## Fe2MoO6 [No. 60]
ML-r²SCAN+U results
hole mass: 2.87 m_e

## KBa7MgAl12SbO24 [R3m]
ML-DFT-r2SCAN results
hole mass: 3.7 m_e

## K2CdCuC3N6O9 [P-1]
ML-DFT-r2SCAN results
hole mass: 11.3 m_e

## CsRb2MgF5 [No. 71]
ML-DFT-r2SCAN results
hole mass: 8.7 m_e

## K2As2Se3S [No. 1]
ML-r²SCAN+rVV10 results
hole mass: 2.30 m_e

## Ba3PN [No. 62]
ML-HSE06 with spin-orbit coupling where it matters, averaged at 300 K, over all directions results
mean hole mass in HSE06: 0.85 mₑ

## RbLiCrO4 [No. 159]
ML-DFT-r2SCAN results
hole mass: 4.9 m_e

## Tl2CdSnCl6 [R-3]
ML-r²SCAN+rVV10 results
hole mass: 1.01 m_e

## CuTiTeO5 [No. 14]
ML-r²SCAN+rVV10 results
hole mass: 7.1 m_e

## LaBi3Te6 [No. 11]
ML-DFT-r2SCAN results
hole mass: 0.89 m_e

## Fr3Np2ClF16 [No. 148]
ML-DFT-r2SCAN results
hole mass: 34 m_e

## SrCa2Cl6 [No. 162]
ML-r²SCAN+rVV10 results
hole mass: 2.57 m_e